Predictions of a model fitted to DFT.

Crystal & Functional & Interface energy [J/m²] \\
\hline
ScNiGa2 on diamond(110) & ML-r²SCAN & 3.74 \\
Cr3Ge on ZnS(001) & ML-r²SCAN & 1.66 \\
Er3Si5 on GaN(10-10) & ML-r²SCAN & 0.12 \\
4H-SiC (0001) with a Ni$_2$Ge overlayer & ML-r²SCAN & 1.46 \\
ZrMo2 on AlAs(001) & ML-r²SCAN & 0.47 \\
Si (001) with a RhGa overlayer, with segregated F & ML-r²SCAN & -0.21 \\
Lu on diamond(001) & ML-r²SCAN & 1.78 \\
CdTe (001) with an YCu$_2$ overlayer & ML-r²SCAN & -0.61 \\
InAlAs$_2$ (001) with a NiSb$_2$ overlayer & ML-r²SCAN & 0.85 \\
α-Ga$_2$O$_3$ (0001) with a Ti$_5$Si$_3$ overlayer & ML-r²SCAN & -2.90 \\
Ti3Ir on Si(111) & ML-r²SCAN & -0.11 \\
CdZnTe$_2$ (001) with a TiP overlayer & ML-r²SCAN & 1.04 \\
Sc5Pb3 on ZnSe(001) & ML-r²SCAN & -1.11 \\
InGaP$_2$ (001) with a Zn overlayer & ML-r²SCAN & 0.42 \\
Rh2Ge on H-terminated diamond(110) & ML-r²SCAN & 0.48 \\
ErH2 on Ga2AsP(001) & ML-r²SCAN & -0.20 \\
AlGaAs$_2$ (001) with a PtSn overlayer & ML-r²SCAN & 0.83 \\
Ta2C on β-Ga2O3(001) & ML-r²SCAN & -0.13 \\
GaAs (001) with a Hf$_2$Cu overlayer & ML-r²SCAN & -0.08 \\
c-BN (110) with a ZrPt$_3$ overlayer & ML-r²SCAN & 3.76 \\
6H-SiC (000-1) with a WSi$_2$ overlayer & ML-r²SCAN & 2.47 \\
Si (001) with a PdCoO$_2$ overlayer, with segregated C & ML-r²SCAN & -3.97 \\
InAlAs$_2$ (110) with a Zr$_3$Au overlayer & ML-r²SCAN & -0.25 \\
BeTe (001) with a TiCr$_2$ overlayer & ML-r²SCAN & 0.89 \\